Estimated by a model fitted to DFT

## NaF(100)/Cu2HgSiTe4(001) stack
ML-predicted r2SCAN+rVV10 results
work of interfacial separation: 0.3 J m⁻²

## Ru(0001)/AlB2(10-12) stack
ML-predicted r2SCAN+rVV10 results
work of interfacial separation: 3.94 J m⁻²

## IrSi(101)/FeCo(110) stack
ML-predicted r2SCAN+rVV10 results
work of interfacial separation: 4.06 J m⁻²

## monoclinic MoO2(100)/Mg(0001) stack
ML-predicted r2SCAN+rVV10 results
work of interfacial separation: 1.87 J m⁻²